Surrogate-model predictions

surrogate r2SCAN+rVV10 predicts that P4_2/mnm ZnF2 (100) deposited on Pnma SnSe (100) has a work of separation W_sep of 0.34 J/m^2. surrogate r2SCAN+rVV10 gives P4_2/nmc Nb4O5 (101) deposited on P-3m1 La2O3 (0001) (remark: this method failed a lab check: work of separation) a work of separation W_sep of 1.79 J/m^2. surrogate r2SCAN+rVV10 gives Pnma PdGe (101) deposited on Ibam V6Si5 (110) a work of separation W_sep of 2.96 J/m^2. surrogate r2SCAN+rVV10 gives P6_3/mmc Ti2GaC (0001) deposited on Fd-3m MgAl2O4 (111) (remark: this method failed a lab check: work of separation) a work of separation W_sep of 2.67 J/m^2. surrogate r2SCAN+rVV10 predicts that I-43d Bi4Si3O12 (100) deposited on I-42m NiSi3P4 (100) has a work of separation W_sep of 1.4 J/m^2. surrogate r2SCAN+rVV10 gives P6_3mc BeO (0001)A deposited on I4/mmm Sr3Ti2O7 (001) a work of separation W_sep of 1.2 J/m^2. surrogate r2SCAN+rVV10 predicts that P6/mmm SrPd5 (10-10) deposited on Cmcm ZrTe5 (010) has a work of separation W_sep of 1.46 J/m^2. surrogate r2SCAN+rVV10 gives Pm-3m TmAu (100) deposited on Fd-3m YRh2 (110) a work of separation W_sep of 3.61 J/m^2.